Machine-learning estimates for real and hypothetical materials (not first-principles results):

Calculations on Co5Mn3Y6Ge11 (C2/m, #12) with ML-r2SCAN yield a transverse speed of sound of 3.15 km s⁻¹. Calculations on Co2Ba3O6 (I4/mmm, #139) with ML-r²SCAN+U yield an elastic stiffness C11 of 162 GPa. Calculations on GaCsRaF6 (P312, #149) with ML-r2SCAN yield a tensile modulus of 31.6 GPa. Calculations on InCoMg2 (P4/mmm, #123) with ML-r2SCAN yield a largest local moment of 1.55 μB. With ML-r2SCAN, we obtain for PdTaMn2 (P4/mmm) a product of bulk resistivity and mean free path (ρ_0λ) along the optimal axis of 13.3 ×10⁻¹⁶ Ω m². Calculations on Al4HgAs4Se (R3m, #160) with ML-r2SCAN yield a maximum d_33 over all directions of 1.6 pC/N. With ML-r²SCAN+U, we obtain for Cu3In2Cr5O15 (R-3m, #166) a resistivity–mean free path product (ρλ) of 87 ×10⁻¹⁶ Ω m². With ML-r2SCAN, we obtain for Pr3Ag4Ge4 (Immm, #71) an interband imaginary permittivity ε″ at 3 eV of 16.5. Calculations on Cr4SbAsO9 (P-1, #2) with ML-r²SCAN+U shifted to the HSE06 gap yield a limiting efficiency of a 0.5-micrometre-thick solar cell based on the direct absorption spectrum of 8.6 %. With ML-r2SCAN, we obtain for AlV6Ge (I4/mmm, #139) an interband imaginary permittivity ε″ at 1 eV of 40.1. Calculations on C2H14F2Fe2Sb2O10Se2 (P-1, #2) with ML-r²SCAN+U+rVV10 and HSE06 yield an ionic dielectric constant of 4.31. With ML-r2SCAN, we obtain for K2Pd2Al6Ge3 (I4mm) a solar-weighted absorptance of an optically thick sample of 49.2 %.